These calculated values have been blurred a little, so none is exact

[approximate hybrid DFT (HSE06)] m-hafnium dioxide, complex formed by oxygen-site nitrogen and lithium at an interstitial site: (3+/2+) defect level above the top of the valence band = 1.47 eV